Machine-learning estimates, not calculations

When tetragonal Ba2HfS4 (110) with a delafossite PtCoO2 (01-12) overlayer is calculated with ML-predicted r²SCAN+rVV10 (remark: this method failed a lab check: work of separation), the work of separation per unit area is 1.2 J/m2.
We ran ML-predicted r²SCAN+rVV10 on tetragonal InGaAs2 (100) [zincblende (110)] with a CaCu5-type YCo5 (0001) overlayer (remark: this method failed a lab check: work of separation) and found that its work of separation per unit area is 2.2 J/m2.
When L12-ordered CuAu3 (110) with a tetragonal Sn (101) overlayer is calculated with ML-predicted r²SCAN+rVV10, the work of separation per unit area is 2.1 J/m2.
We ran ML-predicted r²SCAN+rVV10 on orthorhombic BaPd (010) with an orthorhombic Cu3Sn (100) overlayer and found that its work of separation per unit area is 1.4 J/m2.
When CsCl-type TbMg (110) with a L12 TmIn3 (100) overlayer is calculated with ML-predicted r²SCAN+rVV10, the work of separation per unit area is 2 J/m2.
When orthorhombic LaFeO3 (100) with a cubic ZrC (100) overlayer is calculated with ML-predicted r²SCAN+rVV10 (remark: this method failed a lab check: work of separation), the work of separation per unit area is 1.3 J/m2.
We ran ML-predicted r²SCAN+rVV10 on Ir(001) on C(001) (diamond structure) (remark: this method failed its lab check) and found that its interface separation energy is 4.1 J/m2.
When orthorhombic LaRh (010) with a cubic MgPd (110) overlayer is calculated with ML-predicted r²SCAN+rVV10, the work of separation per unit area is 1.7 J/m2.
When rhombohedral Zr3O (10-11) with a hexagonal NiSb (0001) overlayer is calculated with ML-predicted r²SCAN+rVV10, the work of separation per unit area is 4 J/m2.
We ran ML-predicted r²SCAN+rVV10 on hexagonal Ba4Ta2O9 (0001) with a tetragonal CuAlS2 (101) overlayer and found that its work of separation per unit area is 0.6 J/m2.
We ran ML-predicted r²SCAN+rVV10 on trigonal La2O2S (0001) with a rhombohedral Al2O3 (0001) overlayer and found that its work of separation per unit area is 1.7 J/m2.
We ran ML-predicted r²SCAN+rVV10 on Cmcm CaTi2O4(001) on Pbam Ca2SnO4(010) (remark: this method failed a lab check: work of separation) and found that its work of separation per unit area is 2.7 J/m2.